Calculated results with some random noise added

When the oxygen–oxygen complex (O(P)–O(P)) in GaP is calculated with approximate HSE06 (remark: the host may rearrange around O_P–O_P(0)), the binding energy E_b (positive means attraction) for neutral defects is 1.27 eV. We ran approximate HSE06 on In on Hf's site next to Sc on Hf's site in monoclinic HfO2 (space group P21/c) and found that its binding energy E_b (positive means attraction) for (In(Hf)–Sc(Hf))′ from In(Hf)^{×} + Sc(Hf)′ is -0.27 eV.